Estimated by a model fitted to DFT

A Sc atom occupying a Hf site beside Ag replacing a Hf atom in monoclinic HfO2 was studied in ML-estimated HSE06 (remark: shallow levels aren't counted), where its energy of the -1/-2 transition above the valence band top equals 1.25 eV.